ML-r²SCAN gives an intermetallic NiIrCuSn(3 1 1) slab [F-43m] a surface energy σ of 1.53 J/m^2. ML-r²SCAN predicts that the (201) surface of MgCdBr4 [Cmcm] has a surface energy σ of 0.15 J/m^2. ML-HSE06 with spin–orbit coupling predicts that the interface of SiGe (53.125% Ge) with SiSn (21.875% Sn) (substrate: Si(001)) (remark: this method failed a lab check) has a CBM of Si0.78125Sn0.21875 relative to Si0.46875Ge0.53125 of -0.21 eV. ML-HSE06 gives Ni on Sn's site in In2SnO5 [Cmcm] (remark: further charges may be stable) a (+/0) donor level above the valence band of 0.34 eV. ML-r2SCAN+rVV10 predicts that the potassium indium telluride K2In2Te3 [C2/m] has a modulus of elasticity in shear of 11.0 GPa. ML-r2SCAN with hybrid band edges predicts that the a-Zr0.8Hf0.2O1.45N0.36/GaN interface (remark: a learned potential made the glass; this method failed a lab check) has a conduction band offset (Zr0.8Hf0.2O1.45N0.36 relative to GaN) of 0.87 eV. ML-r²SCAN predicts that dilute-limit Hf incorporation in Fe [Fm-3m] has an E_sol relative to the pure solute element of 0.30 eV. ML-r2SCAN+rVV10 with HSE06 band edges predicts that Ir(111) on Sr2TiO4(001) (K2NiF4 structure) has an electron barrier height of 1.28 eV. ML-r²SCAN gives intermetallic Sc3Ag2Zn9 [Immm] a ħω_p of 4.04 eV. ML-r2SCAN+rVV10 predicts that an intermetallic Pt2HgBi(11-22) slab [P-6m2] has an E_vac − EF of 4.51 eV. ML-r2SCAN+rVV10 gives the (0001) surface of rubidium magnesium beryllium hydride RbMg2Be2H9 [R-3m] a surface energy σ of 0.26 J/m^2. ML-HSE06 predicts that BiIn2CrS6 [P21/m] has an estimated band-gap energy of 2.00 eV. ML-r2SCAN+rVV10 gives fcc Pd (100) on a tetragonal V8N (210) substrate (remark: this method failed a lab check) a separation work of 5.61 J/m^2. ML-r²SCAN gives the (110) surface of HfGe2F3 [P4/mmm] an E_vac − EF of 4.11 eV. ML-r²SCAN predicts that the (010) surface of Y3Tm2Nb2 [C2/c] has an E_vac − EF of 3.13 eV. ML-r2SCAN+rVV10 with HSE06 band edges gives tetragonal Ni2B (110) on rhombohedral KYS2 (10-14), lattice match 2 (remark: this method failed a lab check) an electron barrier height of 1.02 eV. ML-r²SCAN predicts that amorphous SiO2/HfO2 with an oxide layer of 75% Mo and 25% Pa (remark: a learned potential made the glass; this method failed a lab check; the HfO2 is largely crystalline) has a threshold voltage shift of -0.256 V. ML-r²SCAN gives intermetallic MnPd12Zn3 [P4/mmm] a ΔEf of -0.34 eV per atom. ML-r2SCAN+rVV10 with HSE06 band edges gives Zn on Hf's site in Sr2Ca3HfSe2S5 [Pbca] (in the growth that favours it most) (remark: further charges may be stable) a midgap formation energy of 1.36 eV. ML-r2SCAN+U predicts that the copper magnesium nickel fluoride CuMgNiF6 [P-31c] has a hole effective mass of 10.6 m_0. ML-r2SCAN, without spin-orbit coupling, over all directions gives the iridium tantalum oxide IrTa3O9 [P63] an electron effective mass m* of 1.63 m_0. ML-r2SCAN+rVV10 gives amorphous Y2O3-SiO2 (molar ratio 40.8:59.2) (remark: a learned potential made the glass) a density ρ of 4.17 g cm⁻³. ML-r²SCAN gives the manganese rhodium silicide MnRh9Si2 [P63/m] an estimated band-gap energy of 0.00 eV. ML-r2SCAN+rVV10 predicts that Ga8As7P [F-43m] has a hole effective mass of 0.38 m_0. ML-r²SCAN predicts that Zn in Al at 400 K has a grain-boundary segregation free energy ΔG_seg of -0.16 eV. ML-r2SCAN+rVV10 predicts that the TiNbS4 homobilayer (remark: this method failed a lab check) has an interfacial work of separation of 0.349 J/m^2. ML-r2SCAN+rVV10 with HSE06 band edges predicts that monolayer PdSe2 on Mo(111) (remark: this method failed a lab check) has an electron barrier height of 1.29 eV. ML-r2SCAN+rVV10 predicts that the In2Se5 homobilayer (remark: this method failed a lab check) has an interfacial work of separation of 0.317 J/m^2. ML-r²SCAN gives the cesium nickel hydride CsNiH3 [Pnma] a ΔEf of -0.20 eV per atom. ML-r2SCAN+rVV10 gives amorphous TiO2-La2O3 (molar ratio 73.4:26.6) (remark: a learned potential made the glass) a modulus of elasticity in tension of 99 GPa. ML-r2SCAN+rVV10 gives the Co (0001)–NbB (010) interface (remark: this method failed a lab check) an ideal work of separation (W_sep) of 4.45 J/m^2. ML-r²SCAN gives intermetallic MgTi3Zn6 [P21/m] an estimated band-gap energy of 0.00 eV.